Surrogate-model predictions

formula  space group  case  functional  result
polar orthorhombic HfO2  -  Li_i-N_i complex  ML-predicted HSE06  binding energy (positive if they attract) (Fermi level at the conduction band's bottom) 0.42 eV
alpha-Al2O3  R-3c  nearest-neighbour configuration of one Re atom in place of a host Al atom and a vacant O site  surrogate HSE06  fixed-charge binding energy (q = +5) -2.21 eV
wurtzite GaN  -  pair made of Na at an interstitial site and vanadium at an interstitial site  ML-predicted hybrid DFT (HSE06)  pairing energy (Fermi level in the middle of the gap, positive = bound) -0.66 eV
diamond cubic Si  Fd-3m  Mn_i-O_i complex  ML-HSE06  defect-pair binding energy for Mn_i(+2) + O_i(0) → Mn_i–O_i(+2) 0.62 eV